| compound | symmetry | functional | B_0 [GPa] |
|---|---|---|---|
| Sc₁₂VWAu₂S₉N₄ | P4/mmm, #123 | ML-r2SCAN | 125 |
| NbZnAl2 | I-4m2 | ML-r2SCAN | 134 |
| Ti₂₁Al₇CoAu₃ | P2, #3 | ML-r2SCAN | 127 |
| YTeSe | P-1 | ML-r2SCAN+rVV10 | 46.0 |